Zn$_{3}$AuIr$_{2}$ (Cmmm), neutral Zn vacancy defect, Zn-rich growth conditions by ML-DFT-r2SCAN -> formation enthalpy 1.58 eV
bilayer W$_{2}$SbTe$_{2}$ by ML-r2SCAN+rVV10 (remark: this method failed a lab check) -> W$_{sep}$ 0.371 J/m²
MoCrCoO6 (P42nm), (100) surface, from the bulk band edges by ML-r2SCAN+U -> valence band maximum below the vacuum level 7.32 eV
SO2 (P42/mbc), (110) surface, from the bulk band edges by ML-r2SCAN+rVV10 -> valence band maximum below the vacuum level 8.00 eV